ML-r2SCAN with HSE06's shift gives amorphous Si11Ge13Sb76 (remark: a learned potential made the glass; this method failed a lab check) a predicted Tauc bandgap Eg of 0.3 eV.
ML-r2SCAN+rVV10 predicts that bilayer SnCTaH3O3 (remark: this method failed a lab check) has a work of separation of 0.39 J/m2.
ML-r2SCAN with hybrid band edges predicts that the a-Nb0.9Hf0.1O2.45–3C-SiC interface (remark: a learned potential made the glass; this method failed a lab check) has a conduction band offset (CBO, Nb0.9Hf0.1O2.45 minus 3C-SiC) of 0.8 eV.
ML-r²SCAN predicts that the (0 2 1) surface plane of monoclinic Ga2TeSeCl2 (P21) has a surface energy of 0.2 J/m2.
ML-r2SCAN+rVV10 with HSE06 band edges predicts that Cc Cu2SiSe3(010) on P-3m1 Hf2N2S(01-11), fit 2 has a barrier height for holes going from Cu2SiSe3 to Hf2N2S of 0.7 eV.
an ML model of a learned potential predicts that amorphous Si46Sr28Sc26 oxide has a mass density ρm of 3.4 g/cm³.
ML-HSE06 + spin-orbit coupling predicts that the junction between GaP0.375Sb0.625 and Al0.6875Ga0.3125As, (001) orientation, at the in-plane lattice constant of GaAs (remark: this method failed a lab check) has a barrier height for holes going from GaP0.375Sb0.625 to Al0.6875Ga0.3125As of 1.1 eV.
ML-r²SCAN gives monoclinic Mg3Zr20Fe3N16 (magnesium zirconium iron nitride) (P2/c) a predicted energy band gap of 0.0 eV.